A fitted model's guesses (not calculations)

We ran ML-r²SCAN on a (21-31) slab of LuLa2 (P6/mmm) and found that its electron work function is 3.01 eV.
We ran ML-r2SCAN+rVV10 on the interface between Cr(110) and Sn-terminated CaSnO3(010) (remark: this method failed a lab check) and found that its reversible work per unit area to separate the interface into two free surfaces is 3.23 J/m^2.
We ran ML-r2SCAN+rVV10 with HSE06 band edges on trigonal MgBr2(0001) on top of hexagonal ZnO(10-10) and found that its valence band offset ΔE_v (positive if lower in ZnO) is -1.26 eV.
We ran an ML model of a dielectric-dependent hybrid + spin-orbit coupling on the junction between β-In0.25Al0.75GaO3 and β-Al1.5In0.25Ga0.25O3 grown on β-Al1.25In0.25Ga0.5O3(−201) (remark: this method failed a lab check) and found that its valence band offset ΔE_v (positive if lower in β-Al1.5In0.25Ga0.25O3) is 0.24 eV.
We ran ML-r2SCAN+rVV10 on Sr2YInTe5 (Cmc21) and found that its electron effective mass m* is 0.30 m_0.
We ran ML-r²SCAN on LiAg2SbS4 (P-1) and found that its ΔH_f is -0.42 eV atom⁻¹.
When tetragonal SrS2(001) on top of hexagonal CdS(10-10) is calculated with ML-r2SCAN+rVV10 with HSE06 band edges, the valence band offset ΔE_v (positive if lower in CdS) is 0.86 eV.
We ran an ML model of the study of a defect (r2SCAN, against HSE06's band edges) on Al_{Ge} in ordered BeGeAs1.5P0.5 (C2) (remark: further charges may be stable) and found that its E_f(defect) at E_F = (E_V + E_C)/2 for the most favorable chemical potentials is -0.02 eV.